Output of a DFT surrogate for real and hypothetical materials:

Crystal & Space group & Case & Functional & Remark & Transition level above valence band (0/-1) [eV] \\
\hline
Ag$_{2}$Al$_{2}$Se$_{3}$S & C2 & Zn atom occupying an Al lattice site & ML-HSE06 & further charges may be stable & 0.2 \\